ML estimates for real and hypothetical materials:

ML-r2SCAN+rVV10 run on F-43m AlSb(110) deposited on Imma BaAg2(011) (remark: this method failed a lab check) finished: work of separation = 1.02 J/m²
ML-r2SCAN+rVV10 run on R-3m YOF(0001) deposited on R-3m RbErO2(0001) (remark: this method failed a lab check) finished: work of separation = 0.15 J/m²
ML-r2SCAN+rVV10 run on I-42m Cu2CdGeTe4(001) deposited on P-4m2 InGaP2(112) [zincblende (110)] (remark: this method failed a lab check) finished: work of separation = 0.52 J/m²
ML-r2SCAN+rVV10 run on P63/mmc MoTe2(0001) deposited on I-42d AgAlSe2(101) (remark: this method failed a lab check) finished: work of separation = 0.25 J/m²
ML-r2SCAN+rVV10 run on F-43m LiZnP(110) deposited on P-3m1 BaMg2P2(10-11) (remark: this method failed a lab check) finished: work of separation = 0.76 J/m²
ML-r2SCAN+rVV10 run on Pnma LaInO3(100) deposited on R-3m MgAl2Se4(0001), fit 2 (remark: this method failed a lab check) finished: work of separation = 0.32 J/m²
ML-r2SCAN+rVV10 run on Pm-3m NdCd(100) deposited on R-3m Al4C3(0001) (remark: this method failed a lab check) finished: work of separation = 1.34 J/m²
ML-r2SCAN+rVV10 run on Pbcn Rh2O3(010) deposited on P-3m1 HfS2(0001) (remark: this method failed a lab check) finished: work of separation = 0.66 J/m²
ML-r2SCAN+rVV10 run on Fm-3m ZrO2(110) on R3m BaTiO3(11-20) (remark: this method failed a lab check) finished: work of separation = 1.77 J/m²
ML-r2SCAN+rVV10 run on P4/nmm PaAs2(001) deposited on Fm-3m LaP(100) (remark: this method failed a lab check) finished: work of separation = 0.97 J/m²
ML-r2SCAN+rVV10 run on Pcca BiGaO3(001) deposited on Pnma SrIn2O4(001) (remark: this method failed a lab check) finished: work of separation = 1.45 J/m²
ML-r2SCAN+rVV10 run on P63/mmc C(0001) on P42/m La2Pd2O5(110) (remark: this method failed a lab check) finished: work of separation = 0.49 J/m²
ML-r2SCAN+rVV10 run on I-42m Ag2ZnSnS4(001) on P-4m2 CdZnTe2(001) [zincblende (100)] (remark: this method failed a lab check) finished: work of separation = 0.87 J/m²
ML-r2SCAN+rVV10 run on R-3m Pt2Te3(0001) on Fm-3m SrO(100) (remark: this method failed a lab check) finished: work of separation = 0.41 J/m²
ML-r2SCAN+rVV10 run on F-43m InAs(110) on Fm-3m Mg2Si(110) (remark: this method failed a lab check) finished: work of separation = 1.57 J/m²
ML-r2SCAN+rVV10 run on Pnma Ba3GeO(010) deposited on P63/mmc MoSe2(0001), fit 2 (remark: this method failed a lab check) finished: work of separation = 0.55 J/m²
ML-r2SCAN+rVV10 run on Fm-3m NaCl(100) deposited on Pmn21 Cu3PSe4(110) (remark: this method failed a lab check) finished: work of separation = 0.20 J/m²
ML-r2SCAN+rVV10 run on P63/mmc Mo2GaC(0001) deposited on P63/mmc InSe(0001), fit 2 (remark: this method failed a lab check) finished: work of separation = 1.84 J/m²
ML-r2SCAN+rVV10 run on I4/mcm W5Si3(110) deposited on F-43m BeS(111)B (remark: this method failed a lab check) finished: work of separation = 1.81 J/m²
ML-r2SCAN+rVV10 run on P63mc CdSe(11-20) deposited on P-3m1 Rb2PtC2(10-10) (remark: this method failed a lab check) finished: work of separation = 0.29 J/m²
ML-r2SCAN+rVV10 run on Pm-3m NdHg(110) deposited on Pm-3m NbRh3(110) (remark: this method failed a lab check) finished: work of separation = 3.69 J/m²
ML-r2SCAN+rVV10 run on F-43m AlSb(110) deposited on P-6m2 NbN(10-11), fit 4 (remark: this method failed a lab check) finished: work of separation = 2.30 J/m²
ML-r2SCAN+rVV10 run on Pm-3m LaAlO3(110) on P-3m1 CaMg2As2(10-11) (remark: this method failed a lab check) finished: work of separation = 0.80 J/m²
ML-r2SCAN+rVV10 run on Fm-3m TiC(100) deposited on Amm2 BaTiO3(100) (remark: this method failed a lab check) finished: work of separation = 1.74 J/m²
ML-r2SCAN+rVV10 run on P3121 BaZnO2(0001) deposited on P42/mnm SnO2(101) (remark: this method failed a lab check) finished: work of separation = 2.03 J/m²
ML-r2SCAN+rVV10 run on Pcca BiGaO3(100) on I4/mmm Pt2Si(112) (remark: this method failed a lab check) finished: work of separation = 1.43 J/m²
ML-r2SCAN+rVV10 run on P-3m1 Ac2O3(0001) deposited on Fd-3m Ge(110), fit 2 (remark: this method failed a lab check) finished: work of separation = 0.97 J/m²
ML-r2SCAN+rVV10 run on P4/nmm BiOF(001) deposited on P-3m1 SrMg2N2(0001) (remark: this method failed a lab check) finished: work of separation = 0.76 J/m²
ML-r2SCAN+rVV10 run on Fm-3m RbI(100) deposited on Fm-3m LaMg3(110), fit 3 (remark: this method failed a lab check) finished: work of separation = 0.40 J/m²
ML-r2SCAN+rVV10 run on P6/mmm SrAg5(10-10) deposited on Fd-3m C(111), fit 2 (remark: this method failed a lab check) finished: work of separation = 3.01 J/m²
ML-r2SCAN+rVV10 run on Fdd2 Au2O3(100) deposited on C2/c CaAl4O7(100) (remark: this method failed a lab check) finished: work of separation = 1.45 J/m²
ML-r2SCAN+rVV10 run on Pmmn Cu3Al(100) deposited on I-42d CaGeN2(101) (remark: this method failed a lab check) finished: work of separation = 1.81 J/m²